Calculated results with some random noise added

Substitutional Mg on the Ga site adjacent to the As vacancy in ZB GaAs was studied in approximate HSE06, where its 0/-1 thermodynamic level (from VBM) equals 0.97 eV.
A Ta_Hf substitution paired with a missing Zr atom in Hf0.5Zr0.5O2 in hafnia's polar orthorhombic form, with Hf and Zr in alternate (001) planes was studied in approximate HSE06 (remark: Ta_Hf–v_Zr can rearrange into a lower defect), where its -1/-3 thermodynamic level (from VBM) equals 1.79 eV.